Estimated by a model fitted to DFT

With estimated hybrid DFT (HSE06), we obtain for the (Ge(Si)–S(Si)) defect complex in 4H-carborundum (remark: shallow levels aren't counted) a charge-state transition level (+/2+) referenced to the VBM of 1.93 eV.

Calculations on the (Li(Mo)–Cr(i)) defect complex in 2H-moly disulfide in P6_3/mmc, no. 194 with estimated hybrid DFT (HSE06) (remark: shallow levels aren't counted) yield a charge-state transition level (-/0) referenced to the VBM of 0.53 eV.

Calculations on the (Al(N)–V(N)) defect complex in wurtzite aluminium nitride with ML-estimated hybrid DFT (HSE06) (remark: shallow levels aren't counted) yield a charge-state transition level (0/+) referenced to the VBM of 3.47 eV.

Calculations on the (F(i)–Zr(i)) defect complex in monoclinic zirconium(IV) oxide with ML-estimated hybrid DFT (HSE06) (remark: shallow levels aren't counted) yield a charge-state transition level (-/0) referenced to the VBM of 4.72 eV.

With ML-estimated hybrid DFT (HSE06), we obtain for the (Fe(Ga)–Cr(i)) defect complex in hexagonal gallium mononitride (remark: shallow levels aren't counted) a charge-state transition level (0/+) referenced to the VBM of 2.28 eV.

Calculations on the (Se(O)–V(O)) defect complex in monoclinic hafnium(IV) oxide in P2_1/c, no. 14 with estimated hybrid DFT (HSE06) (remark: shallow levels aren't counted) yield a charge-state transition level (6+/8+) referenced to the VBM of 0.33 eV.

Calculations on the (Ga(O)–Li(Be)) defect complex in bromellite (beryllium monoxide) with ML-predicted hybrid DFT (HSE06) (remark: shallow levels aren't counted) yield a charge-state transition level (+/2+) referenced to the VBM of 3.18 eV.

Calculations on the (Si(C)–Cr(i)) defect complex in carbon in Fd-3m, no. 227 with surrogate hybrid DFT (HSE06) (remark: shallow levels aren't counted) yield a charge-state transition level (+/2+) referenced to the VBM of 1.78 eV.